Machine-learning estimates, not calculations

formula	symmetry	case	method	remark	result
wurtzite GaN	P63mc	interstitial H next to interstitial K	estimated HSE06	-	binding energy evaluated at the conduction band's bottom 0.93 eV
monoclinic HfO2	P21/c	interstitial O atom in the first coordination shell of an interstitial Fe atom	surrogate HSE06	-	binding energy in the neutral charge state 2.69 eV
diamond-cubic Ge	Fd-3m	Cu interstitial beside Be substituting for Ge	ML-HSE06	-	E_B (neutral) 1.52 eV
cubic BN	-	Sn_B substitution beside P at a B site	ML-estimated HSE06	-	binding energy of the pair in charge state +3 -1.6 eV
GeO2	P42/mnm	Cr migration by the interstitial mechanism, rutile, charge +1	estimated HSE06	-	long-range migration barrier 0.46 eV
zinc-blende AlAs	F-43m	S_As substitution paired with titanium in place of one aluminum atom	estimated HSE06	shallow levels aren't counted	thermodynamic charge transition level (+2/+1) from the valence band 0.34 eV
alpha-Al2O3	R-3c	Cl substituting for O paired with Fe replacing an Al atom	estimated HSE06	-	binding energy (Fermi level at the conduction band's bottom) 1.24 eV
4H-SiC	P63mc	germanium at a silicon site beside a Ga_C substitution	estimated HSE06	-	association energy for Ga_C(-1) + Ge_Si(0) → Ga_C–Ge_Si(-1) -0.07 eV
HfZrO4	Pc	Sc_Hf-Sc_Zr pair, an ordered alloy	ML-estimated HSE06	-	binding energy (positive if they attract) (Sc_Hf(+1) + Sc_Zr(0) → Sc_Hf–Sc_Zr(+1)) 0.89 eV
α-quartz SiO2	-	Br on O's site next to interstitial Cu	ML-HSE06	-	association energy for Br_O(-1) + Cu_i(+1) → Br_O–Cu_i(0) 2.49 eV
silicon	-	Pd on Si's site next to interstitial F	ML-estimated HSE06	shallow levels aren't counted	ε(+1/0) − E_V 0.62 eV
β-Ga2O3	-	interstitial Cl next to interstitial Li	surrogate HSE06	-	neutral binding energy 1.42 eV